Machine-learning estimates, not calculations

compound  space group  system  theory  remark  result
GaAs  -  fluorine substitutional on arsenic neighboring a nitrogen substitutional on arsenic  surrogate HSE  -  complex binding energy for (F$_{\mathrm{As}}$-N$_{\mathrm{As}}$)$^{+}$ formed from F$_{\mathrm{As}}^{+}$ + N$_{\mathrm{As}}^{0}$ (energy released on pairing) 0.42 eV
rhombohedral YOF  -  diffusion of yttrium-site beryllium via yttrium vacancies, charge state -4  ML-r²SCAN  -  migration barrier 2.34 eV
theta-Al$_2$O$_3$  C2/m  copper substitutional on aluminum neighboring a tellurium substitutional on oxygen  ML-estimated HSE  shallow levels aren't counted  (4+/3+) thermodynamic transition level above the valence band edge 0.35 eV
rutile SnO$_2$  P4$_2$/mnm  beryllium substitutional on tin neighboring an indium substitutional on tin  ML-HSE  shallow levels aren't counted  (0/-) thermodynamic transition level above the valence band edge 1 eV
tetragonal GeO$_2$  -  cadmium substitutional on germanium neighboring a sodium interstitial  surrogate HSE  -  complex binding energy for (Cd$_{\mathrm{Ge}}$-Na$_{\mathrm{i}}$)$^{+}$ formed from Cd$_{\mathrm{Ge}}^{0}$ + Na$_{\mathrm{i}}^{+}$ (energy released on pairing) 0.38 eV
AlN  -  potassium interstitial neighboring a lithium interstitial  ML-HSE  -  complex binding energy for neutral defects (energy released on pairing) 1.53 eV
monoclinic HfO2  P21/c  Cu on Hf's site next to interstitial O  surrogate HSE  -  complex binding energy for Fermi energy at mid-gap (energy released on pairing) 0.16 eV
beta-Ga2O3  C2/m  Be on Ga's site next to Lu on Ga's site  ML-HSE  -  complex binding energy for Fermi energy at mid-gap (energy released on pairing) 0.21 eV
hexagonal La$_2$O$_3$  -  diffusion of interstitial zirconium, charge state +4  ML-estimated r²SCAN  -  migration barrier 1.93 eV
4H-SiC  P6$_3$mc  nitrogen substitutional on carbon neighboring a manganese interstitial  ML-estimated HSE  shallow levels aren't counted  (2+/+) thermodynamic transition level above the valence band edge 1.44 eV
2H-WS$_2$  -  fluorine substitutional on sulfur neighboring a gallium substitutional on sulfur  surrogate HSE  -  complex binding energy for (F$_{\mathrm{S}}$-Ga$_{\mathrm{S}}$)$^{-}$ formed from F$_{\mathrm{S}}^{0}$ + Ga$_{\mathrm{S}}^{-}$ (energy released on pairing) 0.92 eV
MgO  -  chlorine substitutional on oxygen neighboring an iodine substitutional on oxygen  surrogate HSE  shallow levels aren't counted  (4+/3+) thermodynamic transition level above the valence band edge 0.01 eV
zinc-blende InP  F-43m  Cl on P's site next to In on P's site  estimated HSE  -  complex binding energy for Fermi energy at the conduction band edge (energy released on pairing) 0.67 eV
CdTe  -  diffusion of cadmium-site titanium via cadmium vacancies, charge state 0  estimated r²SCAN  -  migration barrier 1.56 eV
CaF2  Fm-3m  Si migration by the interstitial mechanism, fluorite-type, charge 0  ML-HSE  -  migration barrier 0.78 eV
wurtzite BeO  -  diffusion of interstitial tungsten, charge state +1  ML-estimated HSE  -  migration barrier 2.02 eV